Predictions of a model fitted to DFT.

[ML-r2SCAN with HSE06's shift] amorphous 92.5HfO2·5.9Ta2O5·1.6Y2O3 (remark: a learned potential made the glass; this method failed a lab check): predicted Tauc gap = 5.1 eV